Estimates, from a fitted model

Table. ML-estimated average atomic volume [Å³].
Co₇Dy₃B₂: 13.27
NaIr2Se6 (Immm): 21.0
Ba4Sb2S: 38.2
H₂O₃Sn: 9.07
TaNbVN₃: 10.13
monoclinic Na₂RbI₃O₉ (No. 14): 16.70
Cd6OWS8: 23.5
ZnMg: 17.87
AgNdK₅SbP₂: 32.4
IrSm: 20.9
NdSc₀.₈₅₅Ca₀.₀₄₅Sb: 26.9
Hf₂Ge₃Rh₆: 15.02
IrLi₃C₄: 12.11
Sn₂MnCe: 23.9
NaY₀.₉₉Ho₀.₀₁F₄: 12.69
K2NaV3O12F3: 14.86
Ca₃Si₂Al₄: 22.6
Sn₀.₂Ge₀.₈: 24.6
Er₂Ti₁.₉V₀.₁O₇: 11.57
RbIn9Rh2: 24.4
EuBa₂BrO₆: 16.03
NaRb₂AsO₄: 17.42
Rb2HoSbS4: 28.5
CeZrLa2O7: 14.91
Y2BaSe4: 28.4
triclinic LiK₂H₁₀ClO₁₀ (No. 2): 10.60
NaYSiS₄: 22.6
Co₂₇Ga₃O₁₄: 10.38
NiYb₂SrO₅: 12.42
TiNbScO₆: 11.43
cubic HfAs₂ (No. 227): 18.63
Cs₂H₂C₂S₃O₆F₆: 16.24